Crystal & Theory & Predicted energy gap of the first layer [eV] \\
\hline
AlAs0.5Sb0.5/Si0.8125Ge0.1875 heterojunction on a (110) Si0.5Ge0.5 substrate & ML-HSE06 + spin-orbit coupling & 0.65 \\
In0.1875Ga0.8125Sb/In0.4375Al0.5625Sb heterojunction on a (001) GaSb substrate & ML-HSE06 + spin-orbit coupling & 0.431 \\